formula & symmetry & theory & formation energy [eV/atom] \\
\hline
Ba$_6$Mg$_2$MnHfMo$_2$O$_{18}$ & #71 & ML-r²SCAN+U & -2.94 \\
GdAl$_{34}$BAs$_{36}$ & #31 & ML-r2SCAN & -0.59 \\
K$_8$HBr$_3$ClF$_3$ & #166 & ML-r²SCAN+rVV10 & -2.18 \\
TiTl$_4$Ga$_4$As$_4$O$_4$ & #111 & ML-r²SCAN+rVV10 & -1.03 \\
GdIrSi & #198 & ML-r2SCAN & -1.07 \\
Ca31TmO31N & C2/m & ML-r²SCAN0 & -3.17 \\
Na5Ru19P12 & P-62m & ML-r2SCAN & -0.53 \\
K$_{14}$Pr$_4$O$_{13}$ & #14 & ML-r2SCAN & -2.03 \\
Ca$_{16}$HfPt$_7$O$_{32}$ & #6 & ML-PBE0 & -2.23 \\
C6H3ClF5N & P-1 & ML-HSE06+D3 & -0.68 \\
Hf$_2$Sc$_6$Te$_2$S$_5$ & #10 & ML-r²SCAN+rVV10 & -1.71 \\
Fe$_4$Ni$_3$P$_4$F$_4$ & #215 & ML-r2SCAN & -1.04 \\
BaSnTe$_2$ & #12 & ML-r2SCAN & -1.14 \\
C16H12AgClBr2O4S & P-1 & ML-r²SCAN+rVV10 & -0.14 \\
Ba6Ga2Sn & Immm & ML-r2SCAN & -0.42 \\
ThGa$_2$ & #141 & ML-r2SCAN & -0.72 \\